* C<sub>16</sub>H<sub>13</sub>BF<sub>2</sub>O<sub>3</sub>(10-1) (No. 2): ML-r2SCAN+rVV10 IP 5.51 eV
* Co(0001) on Sr-ended SrZrO3(101) (orthorhombic perovskite structure): ML-r2SCAN+rVV10 with HSE06 band edges E<sub>c</sub> − E<sub>F</sub> at the interface 1.70 eV
* Ag(111) on zinc blende-type BN(110): ML-r2SCAN+rVV10 (remark: this method failed a lab check) ideal work of separation (W<sub>sep</sub>) 0.61 J/m2
* PtTa/amorphous ZrO<sub>2</sub>, interfacial oxygen 4.5 nm⁻²: ML-r²SCAN (remark: a learned potential made the glass; this method failed a lab check) effective work function (EWF) 4.33 eV
* K6HgF8 (R-3): ML-r²SCAN G 14.5 GPa
* Ba0.5Pb0.5HfO3/Ba0.5Sr0.5HfO3 on PrScO3(001): an ML model of a dielectric-dependent hybrid + spin-orbit coupling (remark: this method failed a lab check) conduction band offset of Ba<sub>0.5</sub>Sr<sub>0.5</sub>HfO<sub>3</sub> with respect to Ba<sub>0.5</sub>Pb<sub>0.5</sub>HfO<sub>3</sub> 0.99 eV
* Y<sub>3</sub>NiAlS<sub>7</sub> (No. 173): ML-r²SCAN (remark: without LO-TO splitting) highest optical phonon frequency at Γ 485 cm^-1
* YPt3 on GaN(000-1): ML-r²SCAN interfacial energy σ 1.03 J/m2
* Ga<sub>0.75</sub>In<sub>0.25</sub>Sb/In<sub>0.375</sub>Al<sub>0.625</sub>As<sub>0.5</sub>Sb<sub>0.5</sub> heterostructure (substrate: InAs(110)): ML-HSE06 + spin-orbit coupling (remark: this method failed a lab check) valence band offset of In<sub>0.25</sub>Ga<sub>0.75</sub>Sb with respect to In<sub>0.375</sub>Al<sub>0.625</sub>As<sub>0.5</sub>Sb<sub>0.5</sub> 0.67 eV
* Mo<sub>3</sub>Pd/amorphous HfSiO<sub>4</sub>: ML-r²SCAN (remark: a learned potential made the glass) unrelaxed interfacial separation energy per unit area 1.25 J/m2
* CaLa7Sn8Pt24 (F-43m): ML-r²SCAN B<sub>0</sub> 140 GPa
* Ag<sub>2</sub>InGaTe<sub>2</sub>S<sub>2</sub> (No. 5), neutral Ag monovacancy (V<sub>Ag</sub>), Ag-rich chemical potentials: ML-r2SCAN+rVV10 E<sub>f</sub> 0.55 eV